Surrogate-model predictions

compound	functional	remark	separation work [J/m^2]
Pt₃Sn (111)/MnP-type PdSi (011)	ML-r2SCAN+rVV10	this method has passed no lab check, and failed one on pairs that react	2.97